Learned estimates of DFT results for materials that may not exist (not simulated directly):

Formula & Symmetry & System & Method & Remark & Result \\
\hline
rhombohedral ordered Hg0.5Cd0.5Se0.5S0.5 & R3m & Y_Cd center & ML-DD-RSH-CAM & further charges may be stable & (+/0) charge transition level above the VBM 0.92 eV \\
Mg6Zn3Ga & P63mc & - & ML-DFT (r2SCAN) & - & compression modulus 52 GPa \\
tetragonal Lu2CoO2 & I4/mmm & - & ML-DFT (r2SCAN) & - & compression modulus 130 GPa \\
CaPd2Ga3 & P6/mmm & (10-10) surface & ML-RPBE & - & RPBE-calculated adsorption energy E_ads for CH3 0.73 eV \\
orthorhombic MgCd2O3 & Cmcm & - & ML-hybrid DFT (HSE06) & - & estimated VBM–CBM gap 1.84 eV \\
Nb6PtSb & Pm-3 & (211) surface & ML-DFT (r2SCAN) & - & vacuum work function 3.92 eV \\
triclinic C8H24F6N7CaP(010) slab & P-1 & from the bulk band edges & ML-hybrid DFT (HSE06) & - & IP 6.26 eV \\
LaMg3(100) [Fm-3m]/MgS(100) [Fm-3m] contact, lattice match 2 & - & - & ML-r2SCAN+rVV10 with HSE06 band edges & this method failed a lab check & Schottky barrier Φ_n 0.74 eV \\
a-Nb0.12C0.75H0.13 (2.399 g/cm3) & - & - & ML-r2SCAN+rVV10 & a learned potential made the glass & E 279 GPa \\
Sr3Ca9C4O20 & Pnma & - & ML-DFT (r2SCAN) & - & m_h 8.4 m_0 \\
rhombohedral NaZnBr3(0001) slab & R-3 & - & ML-DFT (r2SCAN) & - & surface energy 0.05 J/m² \\
triclinic Y11RhF36 & P1 & 300 K & ML-r2SCAN+rVV10 & - & lattice thermal conductivity κ_l in the absence of isotopic disorder 1.88 W/m-K \\
tetragonal Pd2As(101) slab & P4/nmm & - & ML-DFT (r2SCAN) & - & surface energy 0.83 J/m² \\
KNbO3/KTa0.5Nb0.5O3 on SrSn0.5Ti0.5O3(001) & - & - & an ML model of a dielectric-dependent hybrid + SOC & this method failed a lab check & band offset VBM(KNbO3) − VBM(KTa0.5Nb0.5O3) 0.09 eV \\
stack with a mixed oxide of silver (50%) and strontium (50%) between amorphous SiO2 and amorphous HfO2 & - & - & ML-DFT (r2SCAN) & a learned potential made the glass; this method failed a lab check; the HfO2 is largely crystalline & threshold voltage shift ΔV_th -1.169 V \\
orthorhombic Ba2BiUS6(110) slab & Cmm2 & from the bulk band edges & ML-DFT (r2SCAN) & - & IP 5.02 eV \\